Estimated by a model fitted to DFT

Within estimated HSE06, a nearest-neighbor pair of a Li atom at an interstitial site and a Ge_La substitution in rhombohedral perovskite LaAlO3 (remark: shallow levels aren't counted) is found to have a transition level above valence band (+2/0) of 3.39 eV.
Within ML-hybrid DFT (HSE06), the complex formed by interstitial vanadium and a vacant Ti site in tetragonal O3SrTi [I4/mcm, #140] (remark: shallow levels aren't counted) is found to have a transition level above valence band (+1/-1) of 1.14 eV.
Substitutional Sn on the Hf site as a nearest neighbour of K substituting for Hf in o-HfO2 [Pca21] was studied in ML-HSE06 (remark: shallow levels aren't counted), where its ε(+1/0) above the valence band maximum equals 0.99 eV.
Be on C's site next to Lu on C's site in C [Fd-3m] was studied in surrogate HSE06 (remark: shallow levels aren't counted), where its transition level for -1/-2 relative to the VBM equals 5.26 eV.
Within surrogate HSE06, the nearest-neighbour configuration of interstitial Cu and the C_O substitutional defect in bixbyite In2O3 (remark: shallow levels aren't counted) is found to have a +1/0 ionization level above the VBM of 2.45 eV.
Within estimated HSE06, the first-neighbour pair formed by an empty Zr lattice site and a single La atom replacing Zr in HfZrO4 [Pc] (an ordered alloy) (remark: shallow levels aren't counted) is found to have an energy of the -2/-3 transition above the valence band top of 1.88 eV.
Within estimated HSE06, a complex of Mn at an interstitial site and the Si monovacancy at nearest-neighbour separation in Si-I (remark: shallow levels aren't counted) is found to have a thermodynamic 0/-1 level above the valence band of 0.89 eV.
Iodine substituting for phosphorus paired with a Ni_i interstitial in zinc-blende InP was studied in ML-HSE06 (remark: shallow levels aren't counted), where its thermodynamic charge transition level (+2/0) from the valence band equals 1.18 eV.
A complex of a F_O substitution and an extra, interstitial N atom in wurtzite BeO [P63mc] was studied in estimated HSE06 (remark: shallow levels aren't counted), where its ε(+1/0) referenced to the valence band edge equals 2.39 eV.
Within ML-HSE06, the Ni-on-Sc substitution directly beside Ti on the Sc sublattice in cubic Sc2O3 (remark: shallow levels aren't counted) is found to have a ε(-2/-3) above the valence band maximum of 5.33 eV.
Within ML-estimated HSE06, a single Sb atom replacing Si next to P on the N sublattice in orthorhombic Si2N2O (remark: shallow levels aren't counted) is found to have a E(+1/-1) − E_VBM of 3.76 eV.
Within ML-predicted HSE06, the F_As substitutional defect and S on the As sublattice on neighbouring sites in zinc-blende GaAs (remark: shallow levels aren't counted) is found to have an energy of the +3/+1 transition above the valence band top of 0.33 eV.
Cl on C's site next to interstitial N in 4H-SiC [P63mc] was studied in ML-HSE06 (remark: shallow levels aren't counted), where its transition level above valence band (0/-1) equals 2.93 eV.
A F atom occupying an O site next to a Zn atom at an interstitial site in wurtzite ZnO was studied in ML-predicted HSE06 (remark: shallow levels aren't counted), where its +3/+1 charge-state transition energy above the VBM equals 2.13 eV.
Within ML-HSE06, Ca on Ge's site next to Ti on Ge's site in rutile GeO2 (remark: shallow levels aren't counted) is found to have a ε(+2/+1) above the valence band maximum of 0.01 eV.
A complex of Li at a site normally held by Zr and an extra Be atom between lattice sites at nearest-neighbour separation in monoclinic ZrO2 [P21/c] was studied in ML-predicted HSE06 (remark: shallow levels aren't counted), where its ε(+1/-1) − E_V equals 1.17 eV.
Within surrogate HSE06, a complex of one C atom in an interstitial position and the Sc_Al substitutional defect at nearest-neighbour separation in wurtzite AlN (remark: shallow levels aren't counted) is found to have a +2/+1 charge-state transition energy above the VBM of 1.6 eV.
A single Li atom replacing Al with substitutional Si on the O site as its nearest neighbour in α-Al2O3 [R-3c] was studied in ML-predicted HSE06 (remark: shallow levels aren't counted), where its transition level above valence band (+4/+3) equals 1.91 eV.
Within estimated HSE06, Ba on Ga's site next to Nb on Ga's site in crystalline InGaZnO4, with Ga and Zn ordered in rows (remark: shallow levels aren't counted) is found to have a +3/+2 level relative to the VBM of 0.18 eV.
Within ML-HSE06, interstitial F next to the F_i defect in β-Ga2O3 [C2/m] (remark: shallow levels aren't counted) is found to have a thermodynamic +1/0 level above the valence band of 0.57 eV.
A nearest-neighbor pair of a Zn_Ti substitution and a Ga_O substitution in rutile TiO2 [P42/mnm] was studied in ML-estimated HSE06 (remark: shallow levels aren't counted), where its +3/+1 level relative to the VBM equals 1.89 eV.
Within ML-predicted HSE06, the first-neighbour pair formed by substitutional Ta on the Hf site and Ag on the Si sublattice in HfSiO4 [I41/amd] (remark: shallow levels aren't counted) is found to have a transition level above valence band (-3/-4) of 6.74 eV.
Mg at a site normally held by Si directly beside one Zn atom in place of a host Si atom in alpha-quartz SiO2 [P3221] was studied in ML-estimated HSE06 (remark: shallow levels aren't counted), where its transition level above valence band (-3/-4) equals 4.87 eV.
The Al_Mg substitutional defect immediately neighbouring substitutional Ti on the Mg site in rock-salt MgO was studied in ML-estimated HSE06 (remark: shallow levels aren't counted), where its +3/+2 level relative to the VBM equals 2.74 eV.